Machine-learning estimates, not calculations

Task: estimate the estimated r2SCAN+rVV10 result for the Al(111)/CaO$_{2}$H$_{2}$(0001) interface (remark: this method failed a lab check: work of separation).
Answer: separation work 0.28 J/m^2

Q: What does estimated r2SCAN+rVV10 give for P6/mmm NdGa2(0001) on Fm-3m CoSi2(111)?
A: The separation work is 2.83 J/m^2.

Task: estimate the estimated r2SCAN+rVV10 result for the Pd$_{4}$S(001)/Cu$_{3}$Au(110) interface.
Answer: separation work 3.57 J/m^2

Q: What does estimated r2SCAN+rVV10 give for the Pt$_{6}$Si$_{5}$(001)/MgB$_{2}$(0001) interface?
A: The separation work is 3.68 J/m^2.

Q: What does estimated r2SCAN+rVV10 give for P21/c Pd7Se2(001) on P6/mmm YCu5(10-10)?
A: The separation work is 3.28 J/m^2.

Task: estimate the estimated r2SCAN+rVV10 result for the CoSi$_{2}$(110)/LaNi$_{2}$(110) interface.
Answer: separation work 3.71 J/m^2

Task: estimate the estimated r2SCAN+rVV10 result for the Dy(0001)/hexagonal CdSe(10$\bar{1}$0) interface (remark: this method failed a lab check: work of separation).
Answer: separation work 1.74 J/m^2

Q: What does estimated r2SCAN+rVV10 give for I41md NbP(101) on P-6m2 TaN(11-20)?
A: The separation work is 3.16 J/m^2.

Q: What does estimated r2SCAN+rVV10 give for the Co$_{2}$B(110)/PdGe(101) interface?
A: The separation work is 4.15 J/m^2.

Task: estimate the estimated r2SCAN+rVV10 result for the Er(10$\bar{1}$1)/hexagonal MoS$_{2}$(0001) interface (remark: this method failed a lab check: work of separation).
Answer: separation work 2.02 J/m^2

Q: What does estimated r2SCAN+rVV10 give for the Rh$_{2}$P(111)/CdUO$_{4}$(010) interface (remark: this method failed a lab check: work of separation)?
A: The separation work is 0.97 J/m^2.

Task: estimate the estimated r2SCAN+rVV10 result for a film of Ba(110) on TiSi$_{2}$(010) (C54 type) (remark: this method has passed no lab check, and failed one on pairs that react).
Answer: ideal work of separation (W$_{sep}$) 1.99 J/m^2

Q: What does estimated r2SCAN+rVV10 give for the VNi$_{3}$(101)/HfN(100) interface?
A: The separation work is 3.58 J/m^2.

Task: estimate the estimated r2SCAN+rVV10 result for the Ca$_{4}$P$_{2}$O(001)/KCuO$_{2}$(010) interface.
Answer: separation work 0.93 J/m^2

Q: What does estimated r2SCAN+rVV10 give for P63/mmc Os(0001) on Pn-3m SiC2N4(111) (remark: this method failed a lab check: work of separation)?
A: The separation work is 1.46 J/m^2.

Task: estimate the estimated r2SCAN+rVV10 result for the YZn(100)/NaInS$_{2}$(10$\bar{1}$1) interface (remark: this method failed a lab check: work of separation).
Answer: separation work 2.62 J/m^2

Task: estimate the estimated r2SCAN+rVV10 result for the Ni$_{3}$S$_{2}$(21$\bar{3}$1)/Cu(111) interface.
Answer: separation work 1.8 J/m^2

Task: estimate the estimated r2SCAN+rVV10 result for Im-3m V(110) on P42/mnm SnO2(110) (remark: this method failed a lab check: work of separation).
Answer: separation work 4.15 J/m^2

Task: estimate the estimated r2SCAN+rVV10 result for a film of Os(0001) on Pb-terminated tetragonal perovskite-type PbTiO$_{3}$(100) (remark: this method failed a lab check: a work of adhesion's change between two substrates).
Answer: ideal work of separation (W$_{sep}$) 1.07 J/m^2

Task: estimate the estimated r2SCAN+rVV10 result for the Nb$_{3}$Sn(100)/LiO(11$\bar{2}$0) interface (remark: this method failed a lab check: work of separation).
Answer: separation work 5.99 J/m^2

Q: What does estimated r2SCAN+rVV10 give for the ThIr$_{5}$(11$\bar{2}$1)/KErTe$_{2}$(0001) interface (remark: this method failed a lab check: work of separation)?
A: The separation work is 0.63 J/m^2.

Task: estimate the estimated r2SCAN+rVV10 result for the CaPtO$_{3}$(110)/cubic HfO$_{2}$(110) interface.
Answer: separation work 2.64 J/m^2

Task: estimate the estimated r2SCAN+rVV10 result for F-43m LuNiSb(110) on R-3m KNdS2(10-14).
Answer: separation work 0.86 J/m^2

Q: What does estimated r2SCAN+rVV10 give for R-3m RbTmS2(0001) on I41/amd LuVO4(100)?
A: The separation work is 0.3 J/m^2.